P63/mmc Tb(10-10) on Pm-3m NbIr3(100) was studied in ML-r2SCAN+rVV10 (remark: this method failed a lab check), where its interface separation energy equals 4.7 J m⁻².

P4/mcc NbTe4(100) on Fm-3m HfN(100), fit 2 was studied in ML-r2SCAN+rVV10 (remark: this method failed a lab check), where its interface separation energy equals 1.5 J m⁻².

Within ML-r2SCAN+rVV10, a RbTmO2(0001) [R-3m]/GeS(100) [Pnma] junction (remark: this method failed a lab check) is found to have an interface separation energy of 0.3 J m⁻².

Within ML-r2SCAN+rVV10, an Al(111) [Fm-3m]/GaS(0001) [P6_3/mmc] junction, coincidence cell 2 (remark: this method failed a lab check) is found to have an interface separation energy of 0.3 J m⁻².

Within ML-r2SCAN+rVV10, a Cu(110) [Fm-3m]/SrIn2P2(0001) [P6_3/mmc] junction, coincidence cell 2 (remark: this method failed a lab check) is found to have an interface separation energy of 2.3 J m⁻².

a Ho2O2Se(0001) [P-3m1]/BiOF(001) [P4/nmm] junction was studied in ML-r2SCAN+rVV10 (remark: this method failed a lab check), where its interface separation energy equals 0.9 J m⁻².

Pa-3 SrN2O6(100) on P63/mmc Hf3Al3C5(0001) was studied in ML-r2SCAN+rVV10 (remark: this method failed a lab check), where its interface separation energy equals 3.0 J m⁻².

a LaZn(110) [Pm-3m]/TaBO4(110) [I4_1/amd] junction was studied in ML-r2SCAN+rVV10 (remark: this method failed a lab check), where its interface separation energy equals 1.8 J m⁻².

Fm-3m NaI(100) on Fm-3m ZrN(100) was studied in ML-r2SCAN+rVV10 (remark: this method failed a lab check), where its interface separation energy equals 0.5 J m⁻².

a Ga7Te10(01-12) [R32]/Zr(0001) [P6_3/mmc] junction was studied in ML-r2SCAN+rVV10 (remark: this method failed a lab check), where its interface separation energy equals 2.4 J m⁻².

an YTaO4(001) [P2/c]/YVO4(100) [I4_1/amd] junction was studied in ML-r2SCAN+rVV10 (remark: this method failed a lab check), where its interface separation energy equals 1.6 J m⁻².

Within ML-r2SCAN+rVV10, a Zn2SnO4(001) [Imma] [spinel (100)]/Ba3In2O6(001) [I4/mmm] junction (remark: this method failed a lab check) is found to have an interface separation energy of 1.6 J m⁻².